Surrogate-model predictions.

According to ML-r2SCAN, UGeS in I4/mmm, tetragonal has a DFT+SOC formation energy of -1.2 eV atom⁻¹.
At the ML-r2SCAN level, a (10-11) slab of rubidium thallium oxide RbTlO2 in R-3m, rhombohedral shows an estimated surface band gap of 1.1 eV.
According to ML-HSE06, PbTlON in Pca2_1, orthorhombic has a magnetization M of 0.00 μ_B/atom.
At the ML-r2SCAN+U level, the copper oxide Cu23O12 in P222, orthorhombic shows a transverse elastic wave velocity v_t of 1.3 km s⁻¹.
At the ML-r2SCAN+rVV10 level, Cu2HgGeS4 (001) on a BaZrO3 (100) substrate, lattice match 2 shows an interface dipole potential of 0.4 eV.
At the ML-r2SCAN level, TTCP in Pnma, orthorhombic shows an elastic constant C13 of 58 GPa.
At the ML-r2SCAN+U+rVV10 level, CaIBr in P21/c shows a hole density-of-states effective mass of 2.7 m₀.
According to ML-r2SCAN, intermetallic Sr2Au3Al5 in I-4m2, tetragonal has an elastic modulus (E) of 86 GPa.
According to ML-r2SCAN, the scandium gallium nitride ScGa3N4 in Cm, monoclinic has a magnitude of the hydrostatic piezoelectric coefficient d_h of 0.5 pC/N.
According to ML-r2SCAN, the scandium palladium germanide Sc6PdGe in Cmmm, orthorhombic has an elastic constant C12 of 55 GPa.
According to ML-r2SCAN, sodium indate in R-3m, rhombohedral (absolute temperature 300 K) has a C_V/V of 2.8 MJ/(m³ K).
According to ML-r2SCAN, intermetallic Zn2Co2Sn in Immm, orthorhombic has a lowest-energy plasmon of 15 eV.
According to ML-r2SCAN, CsK3Au4 in R-3m has a DFT+SOC formation energy of -0.3 eV atom⁻¹.
At the ML-r2SCAN level, Ga2Ge8Pd7Ru2W in I4/mcm, tetragonal shows a Θ_D of 331 K.
At the ML-r2SCAN level, SrZn(CN2)2 in P1, triclinic shows an estimated hydrostatic deformation potential of the lowest direct gap (dE/d ln V) of -1.9 eV.
According to ML-r2SCAN, intermetallic Ti3CoRh2 in C2/m, monoclinic has a ρ_calc of 8.0 g/cm^3.